{"formula": "TlCd(NO2)3", "sg": "R3", "case": "Cl on O's site", "xc": "ML-r2SCAN with HSE06 band edges", "remark": "further charges may be stable", "transition level above valence band (+1/0) [eV]": 1.02}
{"formula": "amorphous Ge oxynitride with 28% N", "xc": "an ML model of a learned potential", "density [g/cm³]": 3.74}